ML-r2SCAN gives Sn6Tl6Sc6Hf2Y9 (space group C2/m, No. 12) an interband contribution to ε2 at 1.5 eV of 22.7.